Values estimated by a neural network for possibly hypothetical materials (not calculations).

When CeTaO4 (I41md) is calculated with ML-r2SCAN, the mh* is 32 m_0.

When Ga in Au at 750 K is calculated with ML-r2SCAN, the grain-boundary segregation free energy ΔG_seg is -0.3 eV.

When the (131) face of Au₆Ba₂SbSn (C2/m, no. 12) is calculated with ML-r2SCAN, the work function is 3.7 eV.

When the (221̄) face of Al₂C₃Ge₄Hf₂Ta₄ (C2/c, no. 15) is calculated with ML-r2SCAN, the work function is 4.1 eV.

When an Au(100) (Fm3̄m)/CdCl₂(0001) (R3̄m) stack is calculated with ML-r²SCAN+rVV10 (remark: this method failed a lab check), the work of separation is 0.4 J/m^2.

When amorphous Si70Mg30 oxide is calculated with ML-HSE06 (remark: a learned potential made the glass), the estimated band gap Eg including band-tail states is 5.5 eV.

When CdHf₂Hg (P4/mmm, no. 123) is calculated with ML-r2SCAN, the heat of formation is -0.1 eV/atom.

We ran ML-r²SCAN+rVV10 on Ba(SH)₂·2H₂O (C2/m, no. 12) and found that its mh* is 2.3 m_0.

When the (103) face of B₂Fe₅Sc (Immm, no. 71) is calculated with ML-RPBE, the O adsorption energy (RPBE) is -1.5 eV.

We ran ML-r²SCAN+rVV10 on In3Bi6Te6Pd13 (P4/nmm) and found that its heat of formation is -0.4 eV/atom.

When a dilute solid solution of strontium in Ir (Fm3̄m, no. 225) is calculated with ML-r2SCAN, the solution energy relative to the elemental solute is 3.5 eV.

When Ba2Ag4GaSn3 (P-4m2) is calculated with ML-r2SCAN, the estimated band gap is 0.0 eV.

When the interface of LaGaO₃ with SrHf₀.₅Ti₀.₅O₃ on a (001) SrTiO₃ substrate is calculated with an ML model of a dielectric-dependent hybrid + spin-orbit coupling (remark: this method failed a lab check), the barrier height for holes going from LaGaO₃ to SrHf₀.₅Ti₀.₅O₃ is 0.1 eV.

When Ge₃InLa (P6₃/mmc, no. 194) is calculated with ML-r2SCAN, the estimated band gap is 0.0 eV.

We ran ML-r2SCAN on BaHf₄O₉ (Pmmn, no. 59) (300 K) and found that its phonon thermal conductivity of the isotopically pure crystal is 3 W/m·K.

We ran ML-r2SCAN on Zn₂Si₅H₃C₉N₁₁ (I4̄2m, no. 121) and found that its direction-averaged coefficient of linear thermal expansion (CLTE) at 300 K is 3 ppm/°C.

When the (0001) face of AgF₆Li₃ (R3, no. 146) is calculated with ML-r²SCAN+rVV10, the IP is 8.6 eV.

We ran ML-r²SCAN+rVV10 on C₂₀H₆F₁₀La₂ (P1̄, no. 2) and found that its estimated band gap is 2.7 eV.

We ran ML-r²SCAN with HSE06's shift on amorphous Ge47Sb29Te24 (remark: a learned potential made the glass; this method failed a lab check) and found that its estimated Tauc gap is 0.3 eV.

When the (10-13) surface of Co2NbV (P63/mmc) is calculated with ML-r2SCAN, the E_surf is 2.7 J/m^2.

When Mo and N on each other's sites in Ca3MoN3 (Cmcm) (charge: 0) is calculated with ML-r2SCAN, the E_f (close antisite pair) is 6.7 eV.

When Tm9Fe3Co10O34 (R-3) is calculated with ML-r²SCAN+U, the modulus of elasticity in shear is 99 GPa.

When Pnma ThS2(011) on C2/m As2Te3(001) is calculated with ML-r²SCAN+rVV10 with HSE06 band edges, the barrier height for holes going from ThS₂ to As₂Te₃ is -1.1 eV.

We ran an ML model of the study of adsorption in HSE06 (starting from r²SCAN's structures) on the (001) face of AuGeV (Pnma, no. 62) and found that its adsorption energy E_ads of H at the HSE06 level is -0.1 eV.

When C substituting for P in BBa₃O₃P (P6₃/mmc, no. 194) (at the chemical potential limit most favorable to the defect) is calculated with ML-r²SCAN with HSE06 band edges (remark: further charges may be stable), the midgap formation energy is 3.2 eV.

When the (001) face of CoNb₆O₂₄Sc₅ (P1̄, no. 2) (from the bulk band edges) is calculated with ML-r2SCAN, the IP is 7.1 eV.

We ran ML-r2SCAN on the (112̄3) face of Al₆LaPd₉Sr₂ (R3m, no. 160) and found that its work function is 3.6 eV.

We ran ML-r²SCAN+rVV10 on a Hf(101̄0) (P6₃/mmc)/LaInO₃(100) (Pnma) stack (remark: this method failed a lab check) and found that its work of separation is 3.7 J/m^2.

We ran ML-r2SCAN on Fe₆IrW (R3̄m, no. 166) and found that its heat of formation is 0.0 eV/atom.

When N substituting for Se in Cd₂SSe₂Zn (Cmc2₁, no. 36) is calculated with ML-DD-RSH-CAM (remark: further charges may be stable), the (-/0) acceptor level above the valence band is 0.7 eV.

We ran ML-r²SCAN+U on B₆MnO₁₂Ra₂ (R3̄, no. 148) and found that its electron band mass is 0.5 m_0.

We ran ML-HSE06 on AlO₅ScTi (Cm, no. 8) and found that its high-frequency dielectric constant ε∞ is 4.0.